Predictions of a model fitted to DFT for materials that may not exist (not first-principles results).

ML-r2SCAN+rVV10 run on Pnma Sb₂S₃(100)/Imma Zn₂SnO₄(001) [spinel (100)] interface (remark: this method failed a lab check) finished: interfacial work of separation = 0.7 J m⁻²